Surrogate-model predictions

The 1NN complex of Si substituting for O with the C interstitial in rutile (TiO2) was studied in estimated HSE06 (remark: shallow levels aren't counted), where its 0/-1 level relative to the VBM equals 2.95 eV.